Surrogate-model predictions

P42/mnm MgSb2O6(001) on P4/nmm AgLaOS(001) / surrogate r2SCAN+rVV10 / work of separation (WoS) 1.04 J m⁻²
CoPt(100)/Pd3Te2(010) interface / surrogate r2SCAN+rVV10 / work of separation (WoS) 3.19 J m⁻²
zirconium monosilicide (001)/indium arsenide (110) interface / surrogate r2SCAN+rVV10 (remark: this method failed a lab check: work of separation) / work of separation (WoS) 1.43 J m⁻²
indium tantalate (−111) with a potassium(110) overlayer / surrogate r2SCAN+rVV10 (remark: this method failed a lab check: a work of adhesion's change between two substrates) / interfacial cleavage energy 0.99 J m⁻²
zirconium monosilicide (001)/scandium tantalate (010) interface / surrogate r2SCAN+rVV10 (remark: this method failed a lab check: work of separation) / work of separation (WoS) 1.16 J m⁻²
I4/mmm SrGa4(112) on P63/mmc BaAgP(10-10) / surrogate r2SCAN+rVV10 (remark: this method failed a lab check: work of separation) / work of separation (WoS) 1.08 J m⁻²
indium monoselenide (0001) (P-6m2)/tetragonal zirconia(001) interface / surrogate r2SCAN+rVV10 / work of separation (WoS) 0.32 J m⁻²
iron platinum (001)/rhodium(III) sulfide (100) interface / surrogate r2SCAN+rVV10 (remark: this method failed a lab check: work of separation) / work of separation (WoS) 2.89 J m⁻²